| formula | symmetry | system | theory | remark | result |
|---|---|---|---|---|---|
| Hf9W4Se | P6_3/mmc, hexagonal | - | ML-r²SCAN | - | plasma frequency 1.80 eV |
| HfMg3Sc2GaBr | Cmm2 | - | ML-r²SCAN | - | bulk modulus 58 GPa |
| single-layer PtTe2 in contact with Ru(10-10) | - | - | ML-r2SCAN+rVV10 with HSE06 band edges | this method failed a lab check | electron barrier 1.10 eV |
| AgAu2Ga3O6 | C2/m, monoclinic | (13-1) surface plane | ML-r²SCAN | - | ionization potential 5.22 eV |
| film of Zn(0001) on Sr-terminated orthorhombic perovskite-structured SrZrO3(101) | - | - | ML-r2SCAN+rVV10 with HSE06 band edges | - | electron barrier 1.76 eV |
| Mn2SiSe4 | Pnma, orthorhombic | - | ML-r2SCAN+rVV10 | - | electron effective mass 0.81 m_e |
| Mg2Cr2S5 | I-42d, tetragonal | point defect v_Cr | ML-r2SCAN with HSE06 band edges | further charges may be stable | transition level above valence band (0/-1) 1.21 eV |
| Ta2Ni3Pt4 | C2/m, monoclinic | - | ML-r²SCAN | - | plasma frequency 3.23 eV |
| P4/mmm TiAlN2(001) [rock salt (100)]/Pm-3m CsHgF3(100) | - | - | ML-r2SCAN+rVV10 with HSE06 band edges | this method failed a lab check | electron barrier -0.11 eV |
| InGaAs (In content 75%)/AlAsSb (Sb content 25%) on a (001) In0.75Al0.25As substrate | - | - | ML-HSE06 with spin–orbit coupling | this method failed a lab check | hole barrier from the first layer into the second 0.11 eV |
| amorphous Fe35B40Zr25 | - | - | ML-r²SCAN | a learned potential made the glass | formation energy -0.22 eV/atom |
| film of Au(001) on lithium niobate-structured LiNbO3(11−20) | - | - | ML-r2SCAN+rVV10 with HSE06 band edges | - | electron barrier 1.15 eV |
| Ca (calcium) | Im-3m, cubic | dilute Ru solute | ML-r²SCAN | - | heat of solution from its element 0.87 eV |
| Sr3AgGe2F11 | P-31m, trigonal | - | ML-HSE | - | estimated band gap 4.48 eV |
| Ra6SnGe3O3 | Cc, monoclinic | oxygen vacancy diffusion, path: the easiest | ML-r2SCAN+rVV10 on a learned potential's paths | - | migration barrier 1.49 eV |
| Co on O-terminated diamond(001) | - | - | ML-r2SCAN with HSE06 band edges | this method failed a lab check | electron barrier 3.47 eV |